Surrogate-model predictions for materials that may not exist (not first-principles results)

## As6P4H40S5O20 [Pnma]
ML-r²SCAN+rVV10 results
effective mass of electrons: 3 m_e

## rhombohedral PS2F [R3]
ML-DFT (r2SCAN) results
effective mass of electrons: 1.4 m_e

## rhombohedral KPaP2 [R-3m]
ML-r²SCAN+rVV10 results
effective mass of electrons: 6 m_e

## monoclinic YCuW2O8 [P2/c]
ML-r²SCAN+rVV10 results
effective mass of electrons: 3 m_e

## Ca2MnNbCoF14 [C2/c]
ML-r²SCAN+U results
effective mass of electrons: 30 m_e

## monoclinic Er2SrB4O10 [P21/c]
ML-DFT (r2SCAN) results
effective mass of electrons: 1.6 m_e

## orthorhombic HfGeSe3 [Pnma]
ML-r²SCAN+rVV10 results
effective mass of electrons: 0.6 m_e

## orthorhombic Pb4Te3O [Pmn21]
ML-r²SCAN+rVV10 results
effective mass of electrons: 0.3 m_e

## monoclinic Li4Sn3Re(PO4)4 [Pm]
ML-r²SCAN+U results
effective mass of electrons: 4 m_e

## hexagonal Cs2Mo3O9(GeO3) [P63]
ML-DFT (r2SCAN) results
effective mass of electrons: 6 m_e

## monoclinic ZnSF [C2]
ML-r²SCAN+U results
effective mass of electrons: 0.6 m_e

## triclinic AcLa2As9N18 [P-1]
ML-DFT (r2SCAN) results
effective mass of electrons: 0.6 m_e